Properties predicted by machine learning for real and hypothetical materials (not calculations)

melt-quenched amorphous 48.1In₂O₃-45.9SnO₂-5.9ZrO₂ (mol%) / ML-r2SCAN (remark: a learned potential made the glass) / static relative permittivity 16.1
melt-quenched amorphous 49.1HfO₂-15.3Sc₂O₃-28.2SiO₂-7.4Al₂O₃ (mol%) / ML-r2SCAN (remark: a learned potential made the glass) / static relative permittivity 13.5